Estimated by a model fitted to DFT

HfO2 (space group Pca21), first-neighbour pair formed by N on the O sublattice and the Na-on-Hf substitution / estimated HSE06 (remark: shallow levels aren't counted) / transition level above valence band (-2/-3): 2.81 eV